A fitted model's guesses (not calculations)

[ML-r²SCAN] K15Al5Ga2PbO19 (C2/c): F_vib(298 K) = 15 meV atom⁻¹
[ML-r²SCAN] KOPTh (P4/nmm, no. 129): F_vib(298 K) = -13 meV atom⁻¹
[ML-r²SCAN] CaF2P2Sc (P-6m2, no. 187): F_vib(298 K) = 11 meV atom⁻¹
[ML-r²SCAN+rVV10] Mg4TePb9Se12 (Cmmm): F_vib(298 K) = -64 meV atom⁻¹
[ML-r²SCAN] rhenium palladium germanide (RePdGe) (R3m, no. 160): F_vib(298 K) = -29 meV atom⁻¹
[ML-r²SCAN] Th3AlC (Pm-3m): F_vib(298 K) = -39 meV atom⁻¹
[ML-r²SCAN+rVV10] tin indium sulfide (SnIn2S4) (I-4, no. 82): F_vib(298 K) = -30 meV atom⁻¹
[ML-r²SCAN+rVV10] Mg2Zn2SnSeO4 (P4bm): F_vib(298 K) = 19 meV atom⁻¹
[ML-r²SCAN] O11S4Tb2 (C2/c, no. 15): F_vib(298 K) = 52 meV atom⁻¹
[ML-r²SCAN] strontium gallium nitride (Sr3Ga2N4) (C2/c, no. 15): F_vib(298 K) = 17 meV atom⁻¹
[ML-r²SCAN+U] FeHO6Sn2 (C2/c, no. 15): F_vib(298 K) = 69 meV atom⁻¹
[ML-r²SCAN] strontium iron silicide (SrFe2Si2) (I4/mmm, no. 139): F_vib(298 K) = 0 meV atom⁻¹
[ML-r²SCAN+U] As2FeO6Sr2 (C2/m, no. 12): F_vib(298 K) = 17 meV atom⁻¹
[ML-r²SCAN] rubidium vanadium oxide (RbVO3) (Pbcm, no. 57): F_vib(298 K) = 19 meV atom⁻¹
[ML-r²SCAN+U] BiCoVO5 (P-1): F_vib(298 K) = 32 meV atom⁻¹
[ML-r²SCAN] LaYO3 (R-3c): F_vib(298 K) = 13 meV atom⁻¹
[ML-r²SCAN+rVV10] KAgPuS3 (Cmcm): F_vib(298 K) = -33 meV atom⁻¹
[ML-r²SCAN] dysprosium phosphide (DyP5) (P21/m, no. 11): F_vib(298 K) = 14 meV atom⁻¹
[ML-r²SCAN+rVV10] francium ytterbium sulfide (FrYbS2) (R-3m, no. 166): F_vib(298 K) = -41 meV atom⁻¹
[ML-r²SCAN] GeO6SbY (P-31c, no. 163): F_vib(298 K) = 52 meV atom⁻¹
[ML-r²SCAN] BaFFrO (Cmme, no. 67): F_vib(298 K) = -45 meV atom⁻¹
[ML-r²SCAN+U] Cu2SiGeMo2O12 (P-1): F_vib(298 K) = 54 meV atom⁻¹
[ML-r²SCAN+rVV10] magnesium fluoride (MgF2) (P-1, no. 2): F_vib(298 K) = 35 meV atom⁻¹
[ML-r²SCAN] AuSi23 (Pm-3n): F_vib(298 K) = 27 meV atom⁻¹
[ML-r²SCAN] Li3Mn3In2Cu3Si2As8 (P-1): F_vib(298 K) = -23 meV atom⁻¹
[ML-r²SCAN] Ba-Ir-Al compound BaIr2Al9 (P6/mmm, no. 191): F_vib(298 K) = 0 meV atom⁻¹
[ML-r²SCAN+rVV10] Ba2GeSe4 (P21/m, no. 11): F_vib(298 K) = -53 meV atom⁻¹
[ML-r²SCAN] CuF12RuSrTc (P-3m1, no. 164): F_vib(298 K) = 13 meV atom⁻¹
[ML-r²SCAN] Mo2N (Fddd): F_vib(298 K) = 27 meV atom⁻¹
[ML-r²SCAN] RhTiS2 (R3m): F_vib(298 K) = 2 meV atom⁻¹
[ML-r²SCAN] Li2BeSiSe4 (Pc): F_vib(298 K) = 4 meV atom⁻¹
[ML-r²SCAN] barium calcium titanium oxide (BaCa3Ti4O12) (Pm, no. 6): F_vib(298 K) = 34 meV atom⁻¹